Values estimated by a neural network

formula & symmetry & system & functional & remark & result \\
\hline
amorphous Ge21Si30As7Se42 & - & - & ML-DFT-r2SCAN & a learned potential made the glass & static dielectric constant 11.6 \\
amorphous gallium-germanium-antimony-selenium (15 at.% Ga, 14 at.% Ge, 27 at.% Sb and 44 at.% Se) & - & - & ML-r2SCAN+D3 & a learned potential made the glass & formation energy -0.23 eV/atom \\
CsAg2I3 & P21 & - & ML-r2SCANh & - & static permittivity 7.6 \\
c-BN(100)/monoclinic As2Te3(201) heterojunction & - & - & ML-r2SCAN+rVV10 with HSE06 band edges & - & valence offset (film less substrate) -1.58 eV \\
K4FeTe3 & P-6m2 & (10-10) surface & ML-DFT-r2SCAN & - & ionization energy 2.69 eV \\
Bi13O20 & P23 & - & ML-DFT-r2SCAN & - & hole mass 11.7 m_e \\
DyO(BrO3) & P31m & - & ML-r2SCANh & - & static permittivity 8.6 \\
palladium containing dissolved bismuth at 500 kelvin & - & - & ML-DFT-r2SCAN & - & free energy of segregation to grain boundaries -0.43 eV \\